Surrogate-model predictions

{"compound": "wurtzite BeO", "system": "Ge on Be's site next to In on Be's site", "method": "ML-HSE06", "binding energy (positive if they attract) (Ge_Be(+2) + In_Be(+1) → Ge_Be–In_Be(+3)) [eV]": -1.61}
{"compound": "2H-AlN", "system": "K at a site normally held by Al and C at an interstitial site on neighbouring sites", "method": "ML-predicted HSE06", "remark": "shallow levels aren't counted", "-2/-4 level, VBM-referenced [eV]": 4.83}
{"compound": "4H-carborundum", "system": "complex formed by the vanadium interstitial and a substitutional Mg impurity at the Si site", "method": "ML-predicted HSE06 hybrid DFT", "association energy (positive = bound) for (Mg(Si)-vanadium(i))^× formed from Mg(Si)′′ + vanadium(i)^•• [eV]": 2.84}
{"compound": "zinc-blende ZnS", "space_group": "F-43m", "system": "substitutional zirconium on the zinc sublattice paired with a vacancy on the sulfur site", "method": "ML-predicted HSE06", "remark": "shallow levels aren't counted", "0/-1 level, VBM-referenced [eV]": 2.92}
{"compound": "fluorite CeO2", "system": "nearest-neighbour pair of one Cl atom in place of a host O atom and Zn substituting for Ce", "method": "surrogate HSE06", "binding energy (positive if they attract) (between neutral defects) [eV]": 4.11}
{"compound": "cubic GaSb", "system": "Li atom occupying a Ga site paired with a Sb vacancy", "method": "ML-estimated HSE06", "remark": "shallow levels aren't counted", "transition level above valence band (+1/-1) [eV]": 0.02}
{"compound": "diamond cubic Si", "system": "N on Si's site next to interstitial Co", "method": "ML-HSE06", "defect-pair binding energy for N_Si(-1) + Co_i(+1) → N_Si–Co_i(0) [eV]": 1.57}
{"compound": "rutile SnO2", "system": "Al_Sn-C_O pair", "method": "ML-estimated HSE06", "remark": "shallow levels aren't counted", "+3/+1 thermodynamic level (from VBM) [eV]": 2.03}
{"compound": "cubic Y2O3", "system": "Be_Y substitutional defect directly beside Ni at an interstitial site", "method": "surrogate HSE06", "binding energy of the pair in charge state -1 [eV]": 1.08}
{"compound": "monoclinic HfO2", "system": "complex of Nb on the Hf site and a C interstitial", "method": "estimated HSE06", "pair binding energy (Nb_Hf(+1) + C_i(-2) → Nb_Hf–C_i(-1)) [eV]": 1.5}
{"compound": "bixbyite In2O3", "space_group": "Ia-3", "system": "In monovacancy next to the Zn-on-In substitution", "method": "surrogate HSE06", "binding energy (Fermi level at the conduction band's bottom) [eV]": -0.97}
{"compound": "α-Al2O3", "space_group": "R-3c", "system": "Nb atom occupying an Al site paired with Re at an Al site", "method": "ML-estimated HSE06", "remark": "shallow levels aren't counted", "transition level above valence band (+6/+5) [eV]": 0.1}
{"compound": "Hf0.5Zr0.5O2 in hafnia's polar orthorhombic form, with Hf and Zr in alternate (001) planes", "system": "I on the O sublattice paired with an interstitial Co atom at nearest-neighbour distance", "method": "ML-estimated HSE06", "remark": "shallow levels aren't counted", "0/-1 level, VBM-referenced [eV]": 4.87}
{"compound": "α-quartz SiO2", "system": "Ca_Si-P_Si pair", "method": "estimated HSE06", "remark": "shallow levels aren't counted", "position of the -1/-3 level above the VBM [eV]": 7.46}
{"compound": "β-Ga2O3", "system": "Mo atom occupying a Ga site paired with Mo replacing a Ga atom", "method": "estimated HSE06", "remark": "shallow levels aren't counted", "+2/+1 transition level relative to the CBM (downward) [eV]": 1.46}
{"compound": "wurtzite GaN", "space_group": "P63mc", "system": "B on Ga's site next to interstitial Fe", "method": "ML-estimated HSE06", "binding energy when E_F lies at the conduction band's bottom [eV]": 0.79}
{"compound": "rock-salt MgO", "system": "vacancy on the O site beside a vacant Mg site", "method": "ML-predicted HSE06", "defect-pair binding energy for v_Mg(-2) + v_O(0) → v_Mg–v_O(-2) [eV]": 0.02}
{"compound": "hexagonal La2O3", "system": "C_La-Li_i pair", "method": "ML-HSE06", "fixed-charge binding energy (q = -2) [eV]": 1.43}
{"compound": "quartz-type GeO2", "system": "complex of one Zr atom in place of a host Ge atom and the V_Ge defect at nearest-neighbour separation", "method": "ML-predicted HSE06", "remark": "shallow levels aren't counted", "-2/-4 ionization level above the VBM [eV]": 4.87}
{"compound": "cubic BN", "system": "substitutional gallium on the boron sublattice beside carbon at a nitrogen site", "method": "ML-estimated HSE06", "binding energy (Fermi level at the valence band's top) [eV]": 0.33}
{"compound": "TiO2", "system": "Y on the Ti site paired with a Ti vacancy [-5], anatase", "method": "estimated r2SCAN", "diffusion barrier [eV]": 2.22}
{"compound": "monoclinic ZrO2", "system": "nearest-neighbour configuration of one W atom in place of a host Zr atom and the Mn_Zr substitutional defect", "method": "ML-estimated HSE06", "equilibrium binding energy at the host's own trapped hole's level [eV]": -0.46}
{"compound": "SiGe, ordered as zinc blende (the real alloy is random)", "system": "Al substituting for Ge next to a F_i interstitial", "method": "ML-estimated HSE06", "energy lowering upon pairing, Al_Ge(-1) + F_i(-1) → Al_Ge–F_i(-2) [eV]": -0.04}
{"compound": "2H-WSe2", "space_group": "P63/mmc", "system": "Ba on the W site paired with substitutional P on the Se sublattice", "method": "ML-HSE06", "binding energy for Ba_W(-1) + P_Se(-1) → Ba_W–P_Se(-2) [eV]": -0.03}
{"compound": "tetragonal SrTiO3", "system": "one P atom in place of a host Ti atom directly beside the Mo-on-Sr substitution", "method": "surrogate HSE06", "remark": "shallow levels aren't counted", "+3/+2 ionization level above the VBM [eV]": 2.51}
{"compound": "InGaZnO4", "space_group": "P2/m", "system": "aluminum atom occupying an indium site paired with substitutional yttrium on the zinc sublattice, an ordered alloy", "method": "surrogate HSE06", "binding energy (positive if they attract) (between neutral defects) [eV]": 0.16}
{"compound": "bulk 2H-WS2", "system": "complex of C substituting for S and Se on the S site", "method": "surrogate HSE06", "remark": "shallow levels aren't counted", "position of the 0/-1 level above the VBM [eV]": 0.57}
{"compound": "zinc-blende GaAs", "system": "Cl_As substitutional defect adjacent to a single Ga vacancy", "method": "ML-estimated HSE06", "remark": "shallow levels aren't counted", "position of the +1/0 level above the VBM [eV]": 0.1}
{"compound": "ZrSiO4", "space_group": "I41/amd", "system": "In on the Zr sublattice immediately neighbouring Ga occupying one O site", "method": "ML-HSE06", "remark": "shallow levels aren't counted", "transition level above valence band (0/-1) [eV]": 3.66}
{"compound": "rhombohedral YOF", "system": "Ta(i)(+5)", "method": "ML-estimated r2SCAN", "migration enthalpy [eV]": 2.34}